Estimated by a model fitted to DFT

monoclinic HfO2 [P21/c], Hf on O's site next to N on O's site; estimated HSE06 (remark: shallow levels aren't counted); transition level above valence band (-2/-3): 5.56 eV
SiC [F-43m], Sn migration by the interstitial mechanism, 3C, charge 0; surrogate r²SCAN; migration barrier: 2.68 eV